FeRu3(20-21) slab in #194 / ML-r2SCAN meta-GGA / work function: 4.82 eV
Na4BPSe5O9 in #82 / ML-r2SCAN meta-GGA (remark: without LO-TO splitting) / top optical phonon: 1275 cm-1
melt-quenched amorphous (Ta2O5)0.79(La2O3)0.21 / ML-r²SCAN with HSE06's shift (remark: a learned potential made the glass; this method failed a lab check) / predicted Tauc gap: 4.78 eV
Pnma TcP3(100) on P63/mmc AgAlO2(10-10) / ML-r²SCAN+rVV10 with HSE06 band edges / valence offset (film less substrate): 1.40 eV
Fr2NiF4 in #139 / ML-r²SCAN+U / hole mass: 12.7 m_e
Y2O2(CN2) in #4, migration of the oxygen vacancy, ion charge: -2, path: the easiest / ML-r²SCAN on a learned potential's paths / migration barrier: 0.63 eV
CaBeS2 in #122 / ML-r²SCAN+rVV10 / energy of formation: -1.66 eV/atom
GaAsP (P content 12.5%)/AlP interface, coherently strained to (001)-oriented GaAs / ML-HSE06 with spin–orbit coupling (remark: this method failed a lab check) / electron barrier from the first layer into the second: -0.41 eV
NbCrO4 in I-4, P on Cr's site, in the growth that favours it most / ML-r²SCAN with HSE06 band edges (remark: further charges may be stable) / formation energy with Fermi level in mid gap: 0.19 eV
Al3Zn3SbSe9 in #160 / ML-r²SCAN+rVV10 / shear modulus: 19.8 GPa
FrKNbF6 in P312 / ML-r2SCAN meta-GGA / energy of formation: -3.24 eV/atom
Li4Zr2AlCu2Si in #10 / ML-r2SCAN meta-GGA / shear modulus: 45.9 GPa
Mg2Sn (110) covered by Ag3PS4 (010) / ML-r²SCAN+rVV10 with HSE06 band edges / valence offset (film less substrate): -1.66 eV
SiGe (Ge content 15.625%)/SiGe (Ge content 6.25%) interface, coherently strained to (001)-oriented Si / ML-HSE06 with spin–orbit coupling (remark: this method failed a lab check) / hole barrier from the first layer into the second: 0.10 eV
BiAsS3 in P-3m1 / ML-HSE06 hybrid DFT / predicted band gap: 1.10 eV
La3Ni8Sn in #160 / ML-r2SCAN meta-GGA / phonon-limited resistivity at 300 K: 96 μΩ cm